Calculated results with some random noise added

approximate HSE06 gives substitutional As on the Si sublattice next to Te in place of one Si atom in silicon a binding energy (positive if they attract) (between neutral defects) of 0.82 eV.